Wherever a method is named below, the value is a machine-learned estimate of what it would give, not a calculation or measurement. Some random noise has been added.

For Ga substituting for Ge located at the Ge(110)/HfGe boundary (remark: an idealized interface), we find the ML-r2SCAN interface segregation energy to be -0.4 eV.
At the ML-r2SCAN level, the minimum segregation energy (interface minus semiconductor interior, at the most favourable site) for one Cl atom in an interstitial position at the interface of Ge(110) with an overlayer of NiSi (MnP type) (remark: an idealized interface) is about -2.8 eV.
With ML-r2SCAN, the interface segregation energy for one S atom in place of a host Si atom at the interface between Pd₂Ge (Fe2P type) and Si(111) (remark: an idealized interface) is -1.6 eV.
For the interfacial segregation energy (energy at the preferred interface site, taking the semiconductor interior as zero) of an interface between Cu (fcc) and Ge(110) containing the N interstitial (remark: an idealized interface), ML-r2SCAN yields -1.6 eV.
ML-r2SCAN | the amorphous ScTaO₄/Si(001) heterointerface hosting one O atom in an interstitial position (remark: an idealized interface; a learned potential made the glass) | dopant segregation energy (positive if the dopant prefers the semiconductor interior to every interface site) | -1.59 eV
Note that the ML-r2SCAN bulk-to-interface transfer energy (dopant energy at the best interface site minus that in the semiconductor) for one N atom in an interstitial position at the SiGe(001) face beneath a layer of Pt₃Si (remark: an idealized interface) is -2.6 eV.
System: a substitutional In atom placed at the Pd-on-SiGe(110) interface (remark: an idealized interface); functional: ML-r2SCAN; best-site segregation energy (interface minus semiconductor interior): -0.96 eV.
The ML-r2SCAN functional places the interfacial dopant segregation energy for the B-on-Ge substitution located at the Ge(111)/Na boundary (remark: an idealized interface) at -0.1 eV.
In the ML-r2SCAN description of interstitial Ni at the interface of Ge(001) with an overlayer of amorphous La₀.₆Al₀.₄O₁.₅ (remark: an idealized interface; a learned potential made the glass), the interfacial segregation energy (energy at the preferred interface site, taking the semiconductor interior as zero) is about -0.9 eV.
The value we adopt for the ML-r2SCAN segregation energy (dopant energy at the best interface site minus that inside the semiconductor) of Ge substituting for Si placed at the PtTe₂-on-Si(110) interface (remark: an idealized interface) is 0.1 eV.
If you need the interfacial segregation energy (energy at the preferred interface site, taking the semiconductor interior as zero) for Sb on a host lattice site at the interface of Ru on Ge(001) (remark: an idealized interface), ML-r2SCAN gives -1.2 eV.
ML-r2SCAN segregation energy (best interface site versus semiconductor bulk, negative values favour pile-up) for the H_i defect sitting between the Sc film and the Si(001) surface (remark: an idealized interface): -2.32 eV.
As for interstitial Ni at the plane of contact between YGa and Ge(001) (remark: an idealized interface), the segregation energy (final minus initial energy as the dopant leaves the semiconductor interior for the best interface site) with ML-r2SCAN comes out at -2.3 eV.
With ML-r2SCAN, the interface segregation energy for a single C interstitial at the Bi/Ge(001) interface (remark: an idealized interface) is -1.6 eV.
For interstitial F at the junction of PtAl₂ and Ge(001) (remark: an idealized interface), the interfacial segregation energy (energy at the preferred interface site, taking the semiconductor interior as zero) at the ML-r2SCAN level of theory is -0.59 eV.
In ML-r2SCAN, the interface segregation energy associated with interstitial Li at the Si(110) face beneath a layer of ScNi₂Ga (remark: an idealized interface) is -0.1 eV.
For Zn occupying one Si site at the interface of Si(111) with an overlayer of Ga (α-gallium) (remark: an idealized interface), the ML-r2SCAN segregation energy per dopant atom is -0.8 eV.
In the case of Sc at an interstitial site at the interface of Ge(111) with an overlayer of Nb₅Si₃ (remark: an idealized interface), the best-site segregation energy (interface minus semiconductor interior) from ML-r2SCAN is -2.20 eV.
